Calculated results with some random noise added

monoclinic Ga2O3, nearest-neighbour pair of Be at a site normally held by Ga and Mg substituting for Ga by approximate HSE06 => -1/-2 charge-state transition energy above the VBM 1.66 eV
wurtzite AlN (space group P63mc), nearest-neighbour pair of Hf substituting for Al and a single Ca atom replacing Al by approximate HSE06 => stabilization energy of the pair in Ca_Al(-1) + Hf_Al(+1) → Ca_Al–Hf_Al(0) 0.57 eV
alpha-Al2O3, Mg-on-Al substitution with the Cu interstitial as its nearest neighbour by approximate HSE06 (remark: Mg_Al–Cu_i can rearrange into a lower defect) => binding energy at E_F = mid-gap 0.6 eV
Si-I, one Zn atom in place of a host Si atom directly beside the Co_i defect by approximate HSE06 => fixed-charge binding energy (q = -1) 1.23 eV
HfO2 (space group Pca21), first-neighbour pair formed by substitutional F on the O site and substitutional Sr on the Hf site by approximate HSE06 (remark: the host may rearrange around F_O–Sr_Hf(+2); the host may rearrange around F_O–Sr_Hf(+1)) => position of the +2/+1 level above the VBM 0.12 eV
α-quartz SiO2, single F atom replacing O adjacent to the F-on-O substitution by approximate HSE06 => charge-conserving binding energy for F_O(-1) + F_O(+1) → F_O–F_O(0) 3.04 eV
HfSiO4 (space group I41/amd), first-neighbour pair formed by Al occupying one Si site and Al occupying one Si site by approximate HSE06 => binding energy (positive if they attract) (Al_Si(0) + Al_Si(0) → Al_Si–Al_Si(0)) 0.97 eV
zinc-blende GaAs (space group F-43m), Cu on Ga's site next to Zn on Ga's site by approximate HSE06 => binding energy (positive if they attract) (Fermi level at mid-gap) -0.18 eV
SiC (space group F-43m), nickel migration by the interstitial mechanism, 3C, charge 0 by approximate HSE06 => diffusion barrier (in all three dimensions) 2.42 eV
rock-salt TiC, Co_Ti bound to a nearest-neighbour Ti vacancy by approximate r2SCAN (remark: The search reached its limit of time before it had tried every likely hop, so a lower path is likelier than usual; The C atoms round a vacancy of Ti can bond to each other in many ways, of which a search meets only some) => migration barrier (in all three dimensions) 5.86 eV
wurtzite GaN (space group P63mc), In-on-Ga substitution adjacent to P occupying one N site by approximate HSE06 => location of ε(+1/0) above the valence band edge -0.42 eV
zinc-blende GaSb (space group F-43m), nearest-neighbour configuration of H at an interstitial site and a vacancy on the Sb sublattice by approximate HSE06 (remark: v_Sb–H_i can rearrange into a lower defect) => ε(+2/0) measured down from the conduction band edge 0.58 eV
rock-salt MgO, substitutional Al on the Mg sublattice diffusing with a Mg vacancy in the -1 charge state by approximate r2SCAN => migration barrier (in all three dimensions) 2.11 eV
zinc-blende CdTe, As on the Te site paired with a Te vacancy [+1] by approximate r2SCAN => migration barrier (in all three dimensions) 1.5 eV
germanium, Sb_Ge–V_Ge pair [-2], unpaired electrons: 1 by approximate r2SCAN (remark: At the lowest form or the saddle a carrier is only weakly bound, and spreads over much of the supercell; The program warned of excitonic_instability at the lowest form or on the highest hop, so an electronic state may not be the lowest) => hopping barrier for long-range diffusion (in all three dimensions) 1.39 eV
HfZrO4 (space group Pc), first-neighbour pair formed by Y on the Hf sublattice and one Sc atom in place of a host Hf atom, an ordered alloy by approximate HSE06 => charge-neutral pair binding energy 0.52 eV
bulk 2H-MoS2, Pt interstitial in charge state 0 by approximate r2SCAN (remark: r2SCAN's barrier changed by -0.10 eV from the smaller supercell to the larger, so it may not be converged in the cell's size) => migration barrier (within the (0 0 1) plane) 0.92 eV
CuAu-I ordered InGaAs2 (space group P-4m2), single Be atom replacing Ga with a vacancy on the As sublattice as its nearest neighbour, an ordered alloy by approximate HSE06 => binding energy with the Fermi level at the conduction band's bottom 0.8 eV
monoclinic ZrO2 (space group P21/c), N_O-H_i pair by approximate HSE06 => transition level above valence band (0/-2) 4.98 eV
LaAlO3, mobile interstitial Ag in charge state +2, rhombohedral, unpaired electrons: 1 by approximate r2SCAN => migration barrier (in all three dimensions) 2 eV
GaP, Ta on interstitial sites, q = +2, zinc-blende, unpaired electrons: 3 by approximate HSE06 (remark: If the spin changes on the way, to 1 unpaired electrons, the barrier in r2SCAN could be as low as 1.89 eV; If the spin changes on the way, to 1 unpaired electrons, the barrier in HSE06 could be as low as 2.06 eV) => migration barrier (in all three dimensions) 2.39 eV
bixbyite In2O3 (space group Ia-3), first-neighbour pair formed by the Mo-on-In substitution and the F-on-O substitution by approximate HSE06 => location of ε(+4/+3) above the valence band edge 1.39 eV
orthorhombic Si2N2O, -1 state of interstitial H by approximate HSE06 => migration barrier (along [0 1 0]) 0.34 eV
rutile GeO2, nearest-neighbor pair of a V_Ge vacancy and Si substituting for Ge by approximate HSE06 (remark: Si_Ge–v_Ge can rearrange into a lower defect; v_Ge can rearrange into a lower defect) => complex binding energy for total charge -3 0.01 eV
wurtzite ZnO (space group P63mc), complex of Ag at a Zn site and substitutional Sn on the Zn sublattice by approximate HSE06 => complex binding energy with E_F at the conduction band's bottom 0.92 eV
h-BN, 1NN complex of substitutional C on the N site with a single N vacancy by approximate HSE06 (remark: C_N–v_N(+2) has rearranged away from the named sites) => energy of the +2/+1 transition above the valence band top 0.77 eV